ML-r2SCAN on a learned potential's paths gives La vacancy (V_La) diffusion in LaNbO₄ in P2/c (ion charge: 3, path: the easiest) a migration barrier Em of 2.4 eV.